Rough figures, taken from calculations and perturbed at random

At the approximate DFT-HSE06 level, the vacancy-oxygen pair (V$_\text{Si}$–O$_\text{i}$) in beta-trisilicon tetranitride (P6$_{3}$/m, hexagonal) (remark: the host may rearrange around v_Si–O_i(-6); v_Si–O_i(-6) may not be converged; v_Si–O_i can rearrange into a lower defect; v_Si(-4) may not be converged; v_Si can rearrange into a lower defect; the host may rearrange around O_i(-2)) shows a pair binding energy for Fermi level at the conduction band minimum (positive if bound) of -1.99 eV. At the approximate DFT-HSE06 level, the nitrogen-nitrogen pair (NO–NO) in m-zirconium oxide shows a pair binding energy for N$_\text{O}$ (q = -1) + N$_\text{O}$ (q = -1) -> (N$_\text{O}$–N$_\text{O}$) (q = -2) (positive if bound) of -0.45 eV. At the approximate DFT-HSE06 level, the carbon-titanium pair (CO–TiHf) in orthorhombic hafnium dioxide (HfO$_{2}$) (Pca2$_{1}$, orthorhombic) shows a pair binding energy for C$_\text{O}$ (q = +2) + Ti$_\text{Hf}$ (q = 0) -> (C$_\text{O}$–Ti$_\text{Hf}$) (q = +2) (positive if bound) of 1.79 eV. At the approximate DFT-HSE06 level, F on N's site next to Sc on Ga's site in wurtzite GaN (P63mc) shows a pair binding energy for Fermi level at the valence band maximum (positive if bound) of 0.49 eV. At the approximate DFT-HSE06 level, a gallium–oxygen divacancy (VGa–VO) in monoclinic indium gallium zinc oxide (InGaZnO$_{4}$) (P2/m, monoclinic) (an ordered alloy) (remark: the host may rearrange around v_Ga–v_O(+2); a lower state of v_Ga–v_O(+2) may be missing; the host may rearrange around v_Ga(0); v_Ga can rearrange into a lower defect) shows a pair binding energy for V$_\text{Ga}$ (q = 0) + V$_\text{O}$ (q = +2) -> (V$_\text{Ga}$–V$_\text{O}$) (q = +2) (positive if bound) of 1.31 eV. At the approximate DFT-HSE06 level, the carbon-vacancy pair (CN–VO) in orthorhombic disilicon dinitride oxide (Si$_{2}$N$_{2}$O) (Cmc2$_{1}$, orthorhombic) shows a pair binding energy for neutral pair from neutral constituents (positive if bound) of 0.63 eV. At the approximate DFT-HSE06 level, the fluorine-titanium pair (FO–TiHf) in zircon-type hafnium orthosilicate shows a pair binding energy for F$_\text{O}$ (q = 0) + Ti$_\text{Hf}$ (q = -1) -> (F$_\text{O}$–Ti$_\text{Hf}$) (q = -1) (positive if bound) of 1.15 eV. According to approximate DFT-HSE06, the aluminum-tantalum pair (AlZr–TaHf) in monoclinic hafnium zirconate (HfZrO$_{4}$) (Pc, monoclinic) (an ordered alloy) has a pair binding energy for Fermi level in the middle of the gap (positive if bound) of 0.53 eV.